# Output of a DFT surrogate for possibly hypothetical materials

1. Cs₂Cr₃O₉(TeO₃) (space group No. 4): ML-DFT-r2SCAN static permittivity 8.0
2. Ta₄Ru₃ (space group No. 139): ML-r2SCAN, quasi-harmonic to first order mean linear thermal expansion at 300 K by r2SCAN 6.3 10⁻⁶/K
3. NbS₂ contact to ML HfSe₂: ML-r2SCAN+rVV10 unrelaxed work of separation 0.27 J/m²
4. (331)-oriented L21 Mn₂TiAl surface: ML-DFT-r2SCAN surface energy 1.96 J/m2
5. Ni₃V₂O₈ (space group No. 36): ML-r2SCAN+U and HSE06 electronic permittivity 4.66
6. (221)-oriented Zn₁₅Ge₄PdRh₁₈ surface (space group No. 65): ML-DFT-r2SCAN surface energy 1.74 J/m2
7. I4/mmm In(001) on Im-3m Na(100): ML-r2SCAN+rVV10 (remark: this method failed a lab check) work of separation 0.90 J/m²
8. Mg4Pd7Sb4 (space group P-43m): ML-DFT-r2SCAN energy of formation -0.61 eV/atom
9. IrGe/AlGaN₂(10-10) Schottky contact: ML-r2SCAN with HSE06 band edges (remark: this method failed a lab check) electron barrier 1.95 eV
10. MgCu₂In (space group No. 225): ML-DFT-r2SCAN plasma frequency 7.99 eV
11. monolayer PbI2 on ZrN(100): ML-r2SCAN+rVV10 unrelaxed work of separation 1.53 J/m²
12. a-(In₂O₃)₀.₅₀₄(ZnO)₀.₄₉₆: ML-r2SCAN+rVV10 (remark: a learned potential made the glass) formation energy -1.70 eV/atom